| formula | space group | case | theory | remark | result |
|---|---|---|---|---|---|
| BaAgAlF6 | P42nm | - | ML-r2SCAN meta-GGA | - | shear modulus 16 GPa |
| silicon aluminum lanthanum boron oxide glass (Si0.47Al0.27La0.18B0.08O1.735) | - | - | ML-r²SCAN+rVV10 | a learned potential made the glass | Young's modulus 74 GPa |
| (110) C8H6Cu2I2N2 surface | P21/c, monoclinic | - | ML-r2SCAN meta-GGA | - | ionization energy 4.7 eV |
| (11-23) Co5Ga2Ho2 surface | R-3m, rhombohedral | - | ML-r2SCAN meta-GGA | - | work function 3.7 eV |
| a-Si11.1Zr10.5Ti7.9Ta3.3O67.2 | - | - | ML-r²SCAN+rVV10 | a learned potential made the glass | density 4.2 g/cm³ |
| tantalum niobium titanium oxide glass (Ta0.57Nb0.25Ti0.18O2.41) | - | - | ML-r²SCAN+rVV10 | a learned potential made the glass | formation energy -3.0 eV/atom |
| MnSe12Ti6Zn2 | C2/m, monoclinic | - | ML-r2SCAN meta-GGA | - | shear modulus 35 GPa |
| (010) Ga5Sc4Si2 surface | P2/m, monoclinic | - | ML-r2SCAN meta-GGA | - | work function 4.2 eV |
| La2B2Sn | P4mm | (201) surface | an ML model of the study of adsorption in HSE06 (starting from r²SCAN's structures) | - | adsorption energy of CO by HSE06 -1.6 eV |
| MgTi4Fe4P4O23 | P-1 | - | ML-r²SCAN+U | - | hole mass 38 m_e |
| BiC2Sc4Si | P-6m2, hexagonal | - | ML-r2SCAN meta-GGA | - | estimated band gap 0.0 eV |
| (110) AlIn4Zn surface | I422, tetragonal | - | ML-r2SCAN meta-GGA | - | work function 4.0 eV |
| Co2MnS4 | P4122, tetragonal | - | ML-HSE06 hybrid DFT | - | estimated band gap 0.0 eV |
| Ba2BiCoMo3O14 | Cmc21, orthorhombic | - | ML-r²SCAN+U | - | estimated band gap 2.3 eV |
| C10H13N3O | P-1, triclinic | - | ML-DD-RSH-CAM with spin-orbit coupling | - | estimated band gap 5.7 eV |
| GeIrSiY2 | C2/m, monoclinic | - | ML-r2SCAN meta-GGA | - | shear modulus 68 GPa |